Surrogate-model predictions

crystal	symmetry	case	method	binding energy (positive if they attract) (Ti_Si(-1) + Ti_Si(0) → Ti_Si–Ti_Si(-1)) [eV]
4H-silicon carbide	P6₃mc	titanium-titanium pair (Ti_Si–Ti_Si)	estimated HSE06	0.28